Approximate values from a learned model for possibly hypothetical materials (not calculations):

## Na6Hg9Br16F8 in #2
ML-r²SCAN results
hole effective mass: 5 m₀

## C16H16BClFrO3 in P-1
ML-r²SCAN+rVV10 results
hole effective mass: 10 m₀

## Na2TiS3 in C2/m
ML-r²SCAN results
hole effective mass: 0.8 m₀

## AlHfVO6 in #30
ML-r²SCAN results
hole effective mass: 2.7 m₀